Surrogate-model predictions

According to ML-r²SCAN+rVV10, NaTaO3(120) (orthorhombic perovskite type) covered by Mg(0001) (remark: this method failed a lab check: a work of adhesion's change between two substrates) has a work of separation of 0.9 J m-2.